Estimated by a model fitted to DFT

Ta₅Ge₃(110) on top of LiI(110) was studied in ML-r2SCAN+rVV10 (remark: this method failed a lab check: work of separation), where its interface separation energy equals 0.89 J m⁻².
Within ML-r2SCAN+rVV10, NiTe₂(0001) on top of FeNi₃(111) is found to have an interface separation energy of 2.13 J m⁻².
Within ML-r2SCAN+rVV10, PdAs₂(100) on top of LaSF(001) (remark: this method failed a lab check: work of separation) is found to have an interface separation energy of 0.82 J m⁻².
Fm-3m Li3Sb(100) on Fm-3m CaO(100) was studied in ML-r2SCAN+rVV10, where its interface separation energy equals 0.9 J m⁻².